BaGe2F6 (P21) by ML-hybrid DFT (HSE06) → predicted bandgap 5.54 eV
tetragonal dysprosium arsenate (No. 141) by ML-DD-RSH-CAM with spin-orbit coupling (remark: 4f levels left out) → predicted bandgap 8.12 eV
rhombohedral MgO12P3SnTi (No. 161) by ML-hybrid DFT (HSE06) → predicted bandgap 2.48 eV
tetragonal OPSbSr4 (No. 107) by ML-hybrid DFT (HSE06) → predicted bandgap 1.78 eV
trigonal Cl10CsFeHVY (No. 156) by ML-hybrid DFT (HSE06) → predicted bandgap 2.72 eV
KScCl2F2 (C2) by ML-hybrid DFT (HSE06) → predicted bandgap 6.12 eV
RuOClF (Imm2) by ML-hybrid DFT (HSE06) → predicted bandgap 1.67 eV
tetragonal BaO8S2V (No. 106) by ML-hybrid DFT (HSE06) → predicted bandgap 4.45 eV
orthorhombic O2Se2TaTl3 (No. 35) by ML-DD-RSH-CAM with spin-orbit coupling → predicted bandgap 2.47 eV
triclinic GeHf2O9SrTi (No. 1) by an ML model of an optimally tuned hybrid with spin-orbit coupling → predicted bandgap 5.74 eV
monoclinic AgGeSTe (No. 8) by ML-hybrid DFT (HSE06) → predicted bandgap 0.10 eV
orthorhombic Au9Mn9Ni7Pd5Sc6 (No. 71) by ML-hybrid DFT (HSE06) → predicted bandgap 0.00 eV